Neural-network predictions for possibly hypothetical materials (not simulated directly).

Calculations on Cs2MgSe2 [Ibam] with ML-r2SCAN+rVV10 (remark: without LO-TO splitting) yield a highest zone-center phonon frequency of 309 cm-1.
Calculations on Rb₃YTe₃ [P2₁3] with ML-r2SCAN+rVV10 (remark: without LO-TO splitting) yield a highest zone-center phonon frequency of 171 cm-1.